1. cubic CaF$_{2}$(111) on top of orthorhombic RuGa$_{2}$(001), lattice match 2: ML-r²SCAN+rVV10 (remark: this method failed a lab check) interfacial work of separation 0.51 J/m²
2. trigonal SrMg$_{2}$Bi$_{2}$(10$\bar{1}$1) on top of MoSi2-type TaNi$_{2}$(110): ML-r²SCAN+rVV10 (remark: this method failed a lab check) interfacial work of separation 1.76 J/m²
3. tetragonal Sn(110) on top of brownmillerite Ba$_{2}$In$_{2}$O$_{5}$(100): ML-r²SCAN+rVV10 (remark: this method failed a lab check) interfacial work of separation 2.11 J/m²
4. I41/amd Sn(100) on I23 Bi12GeO20(110): ML-r²SCAN+rVV10 (remark: this method failed a lab check) interfacial work of separation 0.56 J/m²
5. Pm-3n V3Sb(110) on F-43m InP(110): ML-r²SCAN+rVV10 (remark: this method failed a lab check) interfacial work of separation 3.79 J/m²
6. I4/m Nb4N5(100) on R-3c Al2O3(0001), fit 4: ML-r²SCAN+rVV10 (remark: this method failed a lab check) interfacial work of separation 1.56 J/m²
7. orthorhombic Na$_{3}$AgO$_{2}$(011) on top of hexagonal GaN(0001)A: ML-r²SCAN+rVV10 (remark: this method failed a lab check) interfacial work of separation 2.17 J/m²
8. orthorhombic RbO(011) on top of tetragonal Si$_{3}$Ge(112) [diamond structure (110)]: ML-r²SCAN+rVV10 (remark: this method failed a lab check) interfacial work of separation 0.44 J/m²
9. cubic CsBr(110) on top of AlB2-type YbSi$_{2}$(11$\bar{2}$0): ML-r²SCAN+rVV10 (remark: this method failed a lab check) interfacial work of separation 0.43 J/m²
10. tetragonal AlInP$_{2}$(100) [zincblende (110)] on top of rhombohedral Y$_{6}$WO$_{12}$(01$\bar{1}$2): ML-r²SCAN+rVV10 (remark: this method failed a lab check) interfacial work of separation 1.46 J/m²
11. P63/mmc BN(0001) on P21/c ZrO2(110): ML-r²SCAN+rVV10 (remark: this method failed a lab check) interfacial work of separation 0.49 J/m²
12. hexagonal Ru(0001) on top of cubic Laves phase ScNi$_{2}$(110): ML-r²SCAN+rVV10 (remark: this method failed a lab check) interfacial work of separation 4.55 J/m²